Cd2AgRbB2Se6 [P1] by ML-r2SCAN+rVV10 → estimated min. direct gap 2.02 eV
Cu2LuYbSi4O14 [P1] by ML-r2SCAN+U → saturation magnetization 0.016 T
Zn2Mg2Te3Se [I-42m] by ML-r2SCAN + SOC → energy separation of the spin-split valence bands 0.00 meV
tetragonal ZrS(001)/cubic TlF(100) stack by ML-r2SCAN+rVV10 with HSE06 band edges (remark: this method failed a lab check) → Schottky barrier height for holes 2.51 eV
Pd2Si(11−21)/Pd(111) interface by ML-r2SCAN+rVV10 → separation between the metal and substrate slabs 1.80 Å
Sr3LiSbO6 [I4_1/amd] by ML-r²SCAN → stabilisation energy of the electron polaron 144 meV
Si3GaSn4 [P4/mmm] by ML-r²SCAN → average acoustic velocity 2.27 km s⁻¹
SnFe6Ga4Nb [P1] by ML-r²SCAN → cohesive energy 4.13 eV atom⁻¹